Task: estimate the ML-DFT (r2SCAN) result for the interface between Ga$_{3}$Mo and a-SiO$_{2}$ (remark: a learned potential made the glass).
Answer: work of separation W$_{sep}$ without relaxation 0.1 J/m2

Q: What does ML-DFT (r2SCAN) give for KCa$_{2}$RhO$_{4}$ (space group #65)?
A: The hole effective mass m$_{h}$* is 2.5 mₑ.

Task: estimate the ML-r²SCAN+rVV10 result for K$_{8}$Si$_{2}$Te$_{6}$As$_{5}$ (space group #62).
Answer: hole effective mass m$_{h}$* 3.1 mₑ

Q: What does ML-hybrid DFT (HSE06) give for a Ba$_{Au}$ center in Ba$_{5}$Au$_{2}$O$_{8}$ (space group #157) (remark: further charges may be stable)?
A: The acceptor ionization energy (−/0) is 1.1 eV.